Rough figures, taken from calculations and perturbed at random.

Within the approximate HSE approximation, the energy of the interstitial configuration at the interface, measured from the primary interface site for interstitial Cu at the AlN/GaN(0001) interface (2.85×10¹⁴ atoms/cm²) takes the value about 0.02 eV.
The approximate r²SCAN functional places the impurity transfer energy from bulk GaN to bulk Al0.25Ga0.75N for Fe incorporated on Al or Ga sites at the Al0.25Ga0.75N/GaN(0001) heterojunction interface (2.85×10¹⁴ atoms/cm²) at about 0.0 eV.
For the interface of Al0.0625Ga0.9375As0.75P0.25 with AlAs0.5625P0.4375 (substrate: GaAs(001)), the approximate HSE06+SOC conduction band offset ΔEc (positive if lower in Al0.0625Ga0.9375As0.75P0.25) is about -0.46 eV.
Approximate r2SCAN (Ansatz, on VASP's structure, spin orbit: False) electron SBH shift for Sb substituting for Si in plane 2 (site 4, 4 Si neighbors) at the a-Mo0.33Si0.67/Si interface, sample 2: -0.29 eV.
Entry for 1L-ScOBr/1L-BN: approximate r2SCAN+rVV10 with HSE06 band edges conduction band offset ΔEc (positive if lower in BN) = about -2.00 eV.
Turning to the calcium–fluorine complex (Ca_Ga–F_O) in β-gallium oxide, the approximate HSE complex binding energy (positive means attraction) for neutral pair from neutral constituents amounts to 4.52 eV.
Result for the interface of ZnO with Mg0.3125Zn0.6875O (substrate: GaN(10−10)) (remark: this method failed a lab check: barrier for holes), approximate HSE06+SOC level, valence band offset ΔEv (positive if lower in Mg0.3125Zn0.6875O): about 0.20 eV.
For reference, the approximate r²SCAN energy of the interstitial configuration at the interface, measured from the primary interface site for Br (interstitial) at the boundary between the GaAs layer and the underlying Ge(110) (1.46×10¹⁴ atoms/cm²) (remark: another sort of site lies lower) is 0.0 eV.
The value we adopt for the approximate HSE06+SOC valence band offset ΔEv (positive if lower in In0.125Ga0.875Sb) of Al0.3125Ga0.6875Sb/In0.125Ga0.875Sb on GaSb(001) is -0.14 eV.
Note that the approximate HSE migration barrier along [0 1 0] for diffusion of interstitial cobalt in monoclinic gallium oxide (C2/m, β-phase, singly positive, unpaired electrons: 2) is 0.27 eV.
Q: What is the approximate r2SCAN with hybrid band edges conduction band offset ΔEc (positive if lower in GaN) for a film of a-Er0.6Nb0.4O1.9 on GaN (remark: a learned potential made the glass; this method failed a lab check: barrier for electrons; 4f levels left out)? A: about 1.04 eV.
Method: approximate r2SCAN+rVV10; property: ideal work of separation; structure: cubic La2Hf2O7(110) with a γ-AgI(110) overlayer; value: 0.49 J/m2.
Our approximate r²SCAN estimate of the segregation energy from bulk GaAs for the In0.25Ga0.75As/GaAs(001) heterojunction with an interfacial O_As defect (0.78×10¹⁴ atoms/cm²) is about -0.5 eV.
Entry for Mo migration by the interstitial mechanism in WSe2 (P63/mmc, bulk 2H, charge +2, unpaired electrons: 4) (remark: r2SCAN's barrier changed by -0.13 eV from the smaller supercell to the larger, so it may not be converged in the cell's size): approximate r²SCAN Em in the (0 0 1) plane = about 0.96 eV.
